# Estimates from a network trained on simulations

FePdZr2F11 (C2/m, monoclinic) by ML-HSE06 → electronic contribution to the dielectric constant 2.45
La2MgNbO6 (R-3, rhombohedral) by ML-r2SCAN → bulk modulus 155 GPa
crystalline Zr3AlN4 gate on a-Al2O3 by ML-r2SCAN (remark: a learned potential made the glass) → rigid work of separation 1.90 J/m^2
Hg(NH2)Cl (Pna2_1, orthorhombic) by ML-r2SCAN → shear modulus G 8.5 GPa